Rough figures, taken from calculations and perturbed at random.

In the case of the vacancy-F pair (V_{O}–F_{O}) in hexagonal GeO2, the pairing energy (neutral pair from neutral constituents, energy cost of separating the pair) from approximate DFT-HSE06 is about 0.49 eV.
Approximate DFT-HSE06 predicts the pairing energy (neutral pair from neutral constituents, energy cost of separating the pair) for the Zr-Sc pair (Zr_{Hf}–Sc_{Hf}) in monoclinic HfO2 to be about -0.12 eV.
We consider the F-C pair (F_{O}–C_{O}) in monoclinic HfO2 (remark: C_O–F_O(+7) has rearranged away from the named sites; C_O–F_O(+7) may not be converged), for which the approximate DFT-HSE06 metastable transition level (6+/7+) above Ev is about 1.81 eV.
For a system consisting of a P-3m1 BaMg2Sb2 (10-11)/I-42m Zr3GeO8 (101) heterostructure, the approximate r2SCAN+rVV10 with HSE06 band edges valence band discontinuity ΔEv (positive if higher in BaMg2Sb2) is 4.27 eV.
Note that the approximate DFT-r2SCAN Ea for diffusion for migration of the Si_{Ti}–V_{Ti} pair in hcp Ti is about 2.86 eV.
